Q: What does ML-r2SCAN+rVV10 give for Ni(001) deposited on Sr-terminated SrVO3(001) (remark: this method failed a lab check)?
A: The work of separation is 1.4 J/m².

Task: estimate the ML-PBEsol+U result for RbSr7Fe2Ti3Nb3O24 (R3m, rhombohedral) (remark: without LO-TO splitting).
Answer: highest phonon wavenumber at q = 0 (without LO–TO splitting) 849 cm⁻¹

Task: estimate the ML-HSE06+SOC result for Al0.5Ga0.5As/In0.3125Al0.4375Ga0.25As on In0.5Ga0.5P(001) (remark: this method failed a lab check).
Answer: conduction band offset Ec(In0.3125Al0.4375Ga0.25As) − Ec(Al0.5Ga0.5As) -0.3 eV

Task: estimate the ML-r2SCAN result for ScZr2NbC4 (P2/m).
Answer: K0 234 GPa